Calculated results with some random noise added

Calculations on the Ga_Si substitutional defect paired with an extra C atom between lattice sites at nearest-neighbour distance in silicon with approximate HSE06 yield a pair binding energy for a Fermi level at mid-gap of 0.55 eV.
Calculations on mobile interstitial Ta [0] in WSe2 (space group P63/mmc) (bulk 2H, unpaired electrons: 5) with approximate r2SCAN (remark: If the spin changes on the way, to 1 unpaired electrons, the barrier in r2SCAN could be as low as 1.43 eV; If the spin changes on the way, to 3 unpaired electrons, the barrier in r2SCAN in the smaller cell could be as low as 1.36 eV) yield an energy barrier for diffusion (excluding formation) (within the (0 0 1) plane) of 2.05 eV.
With approximate HSE06, we obtain for the first-neighbour pair formed by Sr occupying one La site and substitutional Sr on the La site in rhombohedral LaAlO3 (space group R-3c) (remark: the host may rearrange around Sr_La–Sr_La(+1)) a transition level above valence band (+1/0) of -0.1 eV.
Calculations on La at a Hf site in HfSiO4 (space group I41/amd) with approximate HSE06 yield a position of the +1/0 level above the VBM of -0.03 eV.